Surrogate-model predictions

A defect pair of a lithium interstitial defect and palladium at a substitutional site in diamond cubic Si was studied in ML-estimated HSE06, where its pairing energy (neutral defects, positive = bound) equals 0.97 eV.
A defect pair of a cobalt interstitial defect and yttrium incorporated on the zirconium sublattice in monoclinic ZrO2 (P2_1/c) was studied in ML-estimated HSE06, where its pairing energy (neutral defects, positive = bound) equals 3.89 eV.
W on Hf's site next to Zn on Hf's site in HfZrO4 (Pc) (an ordered alloy) was studied in surrogate HSE06, where its pairing energy (EF at midgap, positive = bound) equals 1.04 eV.
A defect pair of a missing calcium atom and sulfur incorporated on the fluorine sublattice in CaF2 (Fm-3m) was studied in estimated HSE06, where its pairing energy (S_F[+3] + v_Ca[0] → (S_F–v_Ca)[+3], positive = bound) equals 5.38 eV.